# Neural-network predictions for real and hypothetical materials

ferroelectric orthorhombic ZrO2, aluminum on the zirconium site (Al_Zr)
functional: ML-DD-RSH-CAM
remark: further charges may be stable
transition level above valence band (0/-1): 1.81 eV

ScB4IrSeS8 (Pm), zirconium on the scandium site (Zr_Sc)
functional: ML-r2SCAN with HSE06 band edges
remark: further charges may be stable
transition level above valence band (+1/0): 1.64 eV

GdB6 on BeTe(001)
functional: ML-r²SCAN
interface energy: 0.61 J/m²

Sr2SnSbAs (P21/m)
functional: ML-r2SCAN+rVV10
remark: without LO-TO splitting
highest zone-center phonon frequency: 215 cm-1